compound & method & remark & result \\
\hline
rhombohedral RbNdSe$_{2}$ (10$\bar{1}$4)/monoclinic Ag$_{2}$ZnSiO$_{4}$ (010) heterostructure & ML-r²SCAN+rVV10 with HSE06 band edges & 4f levels left out & VBM of RbNdSe$_{2}$ relative to Ag$_{2}$ZnSiO$_{4}$ 1.10 eV \\
orthorhombic AgCu$_{2}$PS$_{4}$ (110)/orthorhombic NiFe$_{2}$O$_{4}$ (011) [spinel (111)] heterostructure, coincidence cell 3 & ML-r²SCAN+rVV10 with HSE06 band edges & - & VBM of AgCu$_{2}$PS$_{4}$ relative to NiFe$_{2}$O$_{4}$ 0.79 eV \\